Estimates, from a fitted model

# ML-estimated Debye temperature θ_D [K]; ML-estimated ΔH_f [eV/atom]
YSiGe2 is 340, -0.50
ErAlRh is 245, -0.9
BaY2O4 (barium yttrium oxide) is 427, -3.7
HfIn0.2Ni2Sn0.8 is 299, -0.56
Cs2Zn3Se4 is 183, -1.1
PrCo2As2 is 315, -0.78
SrAs2 is 243, -0.8
rhombohedral ScIr3 (R-3m, rhombohedral) is 314, -0.62
Bi0.4Sb1.6Se3 is 176, -0.25
hexagonal Nb2PbSi (P63/mmc, hexagonal) is 290, -0.30
Zn2Ge is 321, -0.04
LuNi0.8Co0.2Sb is 306, -0.9
Pd0.29Fe0.71 is 338, -0.05
MgSnAs2 is 265, -0.37
Ca2Cr3(AsO)2 (I4/mmm) is 342, -1.5
CaMg2Cl6 is 266, -2.4
NaN6 is 307, 0.32
orthorhombic SmB6W2 (Immm, orthorhombic) is 615, -0.51
Mn2YbMgP3 is 338, -0.9
PtIn4 is 191, -0.34
VAlGd2 is 246, -0.21
CrHfNbVY is 235, -0.03
Mn2Al18Cd3 is 396, -0.07
YGe2Rh is 299, -0.9